A fitted model's guesses for known or invented materials

crystal & symmetry & system & method & surface energy σ [J/m^2] \\
\hline
Zr4Al2C5 & P-3m1 & (01-12)-oriented surface & ML-PBEsol & 1.9 \\
MgAlH5 & C222_1 & (311)-oriented surface & ML-r2SCAN+rVV10 & 0.7 \\
VGeAs & P4/nmm & (201)-oriented surface & ML-r2SCAN & 1.3 \\
MgIn2SnO6 & Ibca & (111)-oriented surface & ML-r2SCAN & 1.2 \\
Ti9Nb6In2Ga3Pb4 & R-3m & (10-14)-oriented surface & ML-r2SCAN & 1.7 \\
Ti4Mn3Al & Pmmm & (113)-oriented surface & ML-r2SCAN & 2.0 \\
Ti3WC4 & P63/mmc & (10-11) surface & ML-r2SCAN & 3.0 \\
KW2O6 & Pmma & (001)-oriented surface & ML-r2SCAN & 0.8 \\
Co7Ag & Fm-3m & (111)-oriented surface & ML-r2SCAN & 1.8 \\
La5Au2In & I4/mcm & (100)-oriented surface & ML-r2SCAN & 0.8 \\
Zr8Sc4CN10 & R-3m & (21-31) surface & ML-r2SCAN & 1.8 \\
NiIr3O6 & P2/m & (11-1)-oriented surface & ML-r2SCAN & 1.3 \\